Surrogate-model predictions

Q: What does surrogate r²SCAN+rVV10 give for β-ZrMo2O8(001) covered by orthorhombic perovskite BaTiO3(010)?
A: The work of separation W_sep is 1.12 J/m2.

Q: What does surrogate r²SCAN+rVV10 give for Pnma GeSe(100) on F-43m ThNiSn(110)?
A: The work of separation W_sep is 1.26 J/m2.

Q: What does surrogate r²SCAN+rVV10 give for Fm-3m PrH2(110) on P-3m1 MgBr2(0001) (remark: this method failed a lab check: work of separation)?
A: The work of separation W_sep is 0.32 J/m2.

Q: What does surrogate r²SCAN+rVV10 give for TiSi2(111) (Fddd) covered by orthorhombic CoB(210)?
A: The work of separation W_sep is 2.75 J/m2.